Estimated by a model fitted to DFT

Sc (0001) on top of WO₃ (−101) | estimated r²SCAN+rVV10 (remark: this method failed a lab check: a work of adhesion's change between two substrates) | work of separation 2.7 J/m²
tetragonal MnIr (110) on an orthorhombic CaTiO₃ (001) substrate | estimated r²SCAN+rVV10 (remark: this method failed a lab check: work of separation) | work of separation 1.7 J/m²
I41/amd TiO2(112) on R-3m Bi2Te3(0001) | estimated r²SCAN+rVV10 | work of separation 0.2 J/m²
cubic YZn (100) on a B20 PdGa (111) substrate | estimated r²SCAN+rVV10 | work of separation 3.6 J/m²
tetragonal CoPt (001) on a cubic PdCu₃ (110) substrate | estimated r²SCAN+rVV10 | work of separation 3.8 J/m²
tetragonal CoSn₂ (101) on a monoclinic AlNbO₄ (110) substrate | estimated r²SCAN+rVV10 (remark: this method failed a lab check: work of separation) | work of separation 0.6 J/m²
orthorhombic Y₃Ge₅ (001) on a cubic ZrIr₃ (100) substrate | estimated r²SCAN+rVV10 | work of separation 5.4 J/m²
Im-3m W(111) on Pbca ZnSb(001) | estimated r²SCAN+rVV10 (remark: this method failed a lab check: work of separation) | work of separation 2.7 J/m²
hexagonal Hf (0001) on a cubic LaSb (100) substrate | estimated r²SCAN+rVV10 | work of separation 2 J/m²
orthorhombic ScAlN₂ (010) [wurtzite (10-10)] on a rock-salt NaH (100) substrate | estimated r²SCAN+rVV10 | work of separation 1 J/m²
orthorhombic SrRuO₃ (010) on a hexagonal AuSn (0001) substrate | estimated r²SCAN+rVV10 | work of separation 1.5 J/m²
monoclinic NbTe₂ (20-1) on a tetragonal ZrH₂ (101) substrate | estimated r²SCAN+rVV10 | work of separation 0.9 J/m²
hexagonal MoC (10-10) on a cubic ErSb (100) substrate | estimated r²SCAN+rVV10 | work of separation 2.1 J/m²
rhombohedral Pt₂Te₃ (0001) on a monoclinic Zn₃Mo₂O₉ (001) substrate | estimated r²SCAN+rVV10 (remark: this method failed a lab check: work of separation) | work of separation 0.3 J/m²
P-3m1 MgBe2N2(0001) on F-43m AlSb(111)B | estimated r²SCAN+rVV10 | work of separation 0.7 J/m²
Fdd2 Y3Ge5(001) on I4/mmm WSi2(101) | estimated r²SCAN+rVV10 | work of separation 2.2 J/m²